Approximate values: calculated results with some random noise added.

This section concerns 1L-ZrS₃ contacted by Cu (110) (remark: the sheet didn't stay whole), whose rigid work of separation in approximate r²SCAN+rVV10 is about 2.19 J m-2.
For InAs₁₋ₓSbₓ (x = 0.75)/InₓGa₁₋ₓSb (x = 0.875), pseudomorphic on InAs₀.₂₅Sb₀.₇₅(001) (remark: a layer has next to no gap), the VBM of InAs₀.₂₅Sb₀.₇₅ relative to In₀.₈₇₅Ga₀.₁₂₅Sb at the approximate HSE06 + SOC level of theory is -0.25 eV.
This section concerns N-vacancy-assisted migration of N-site O in GaN (2+ charge state) (remark: The guest and the vacancy have formal charges of one sign, so they may repel, and be kept together only by the definition), whose barrier to migration along the (0 0 1) plane in approximate HSE06 is 4.24 eV.
Using approximate r2SCAN, we find that the unrelaxed work of adhesion for crystalline NbC on amorphous HfSiO4 (remark: a learned potential made the glass) is about 1.85 J m-2.
For a vacant Ca site adjacent to a F self-interstitial in cubic CaF₂ (remark: v_Ca–F_i(-3) may not be converged), approximate r2SCAN gives the triple acceptor level (2-/3-) above Ev as 2.4 eV.
We report the approximate HSE06 migration barrier Em in the [0 1 0] direction for Br diffusing interstitially in θ-Al₂O₃ (C2/m, 1- charge state) (remark: In r2SCAN a form with the displaced host atom further from the guest, or the host further rearranged, lies up to 0.5 eV below the lowest compact form) as about 1.4 eV.
System: Y in Ru at 700 K; functional: approximate r2SCAN; grain boundary segregation free energy: about -0.74 eV.
According to approximate HSE06, the acceptor level (0/-) above Ev for Sc on Hf's site next to Zr on Hf's site in HfO2 (Pca21) equals 0.82 eV.
If approximate HSE06 is used for a Ge-for-Zr substitution adjacent to a Sr-for-Zr substitution in monoclinic ZrO₂ (P2₁/c), the resulting metastable triple acceptor level (2-/3-) below Ec is about 0.7 eV.
For reference, the approximate r2SCAN barrier to migration along the (0 0 1) plane for H migration by the interstitial mechanism in SiC (P63mc, 4H, charge -1) is 2.7 eV.
